Estimated by a model fitted to DFT

* SiC, Mg in interstitial configuration in the 0 charge state, 4H: ML-r2SCAN migration enthalpy 2.18 eV